Machine-learning estimates for materials that may not exist (not simulated directly):

Ba₂CaZnCo₂F₁₂ in P1̄ by ML-r2SCAN+U => estimated band gap 4.12 eV
Nb₃Au₈(1 0 1̄) in C2/m by ML-r²SCAN => workfunction 4.78 eV
In₀.₂₅Al₀.₅₆₂₅Ga₀.₁₈₇₅As–In₀.₅Al₀.₁₈₇₅Ga₀.₃₁₂₅P heterointerface grown on GaAs(001) by ML-HSE06 with spin–orbit coupling (remark: this method failed a lab check) => E_v(In₀.₂₅Al₀.₅₆₂₅Ga₀.₁₈₇₅As) - E_v(In₀.₅Al₀.₁₈₇₅Ga₀.₃₁₂₅P) 0.38 eV
MgCd₂Br₆ in C2/m by ML-r2SCAN+rVV10 => electron effective mass m* 0.34 m_e
Ni₃BeAlSi in P3m1 by ML-r²SCAN => shear modulus of elasticity 88 GPa
AgCr₂S₄ in Fd3̄m by ML-r2SCAN+rVV10 (remark: without LO-TO splitting) => highest optical phonon frequency at Γ 378 cm-1
Pd₂HfSn in Pmmn by ML-r²SCAN => shear modulus of elasticity 38.0 GPa
ZrVCu₂PtO₆ in C222₁ by ML-r2SCANh => E_f -1.96 eV per atom
Zr4TaN4 in I4/m, (110) surface by ML-r2SCAN+rVV10 => workfunction 2.88 eV
BiAs2Se2 in R-3m by ML-vdW-DF-cx => E_f -0.11 eV per atom
MgZnSe2 in Fm-3m, Se vacancy, in the growth that favours it most by ML-r2SCAN with HSE06 band edges (remark: further charges may be stable) => defect formation energy at mid-gap 0.31 eV
Rb3Ta5O14 in P-1 by ML-HSE => estimated band gap 4.80 eV
NbV₃O₁₀ in P4/n by ML-HSE => estimated band gap 2.57 eV
tetragonal Ba₂ZrS₄(001) deposited on cubic ZnAl₂S₄(110) by ML-r2SCAN+rVV10 with HSE06 band edges => E_v(Ba₂ZrS₄) - E_v(ZnAl₂S₄) 1.07 eV
RuSbP in P2₁/c, at 300 kelvin by ML-r²SCAN => lattice thermal conductivity κ_pure of isotopically pure material 24.8 W/m·K
PdAs2 on AlGaSb2(001) by ML-r²SCAN => interface energy 0.55 J/m²
orthorhombic RuAs₂(010) covered by cubic Gd₂O₃(110) by ML-r2SCAN+rVV10 (remark: this method failed a lab check) => W_sep 0.81 J/m²
Mg₂RhAu₆(2 0 1) in C2/m by ML-RPBE => ΔE_O (RPBE) 1.16 eV
BaHgW₂Se₄S₃ in Pmm2 by ML-HSE => estimated band gap 1.60 eV
TbHf₃In₁₀F₂₅ in P1̄ by ML-r²SCAN => hole effective mass 2.50 m_e
YMgPt₂Sc₂ in P3̄m1 by ML-HSE => estimated band gap 0.00 eV
H dissolved in W at 700 K by ML-r²SCAN => grain-boundary segregation free energy ΔG_seg -1.40 eV
NiGaAl in Pa3̄ by ML-r²SCAN => plasma energy ħω_p 5.28 eV
ML SnS₂ contacted by Zn(0001) by ML-r2SCAN+rVV10 => rigid work of separation 0.52 J/m²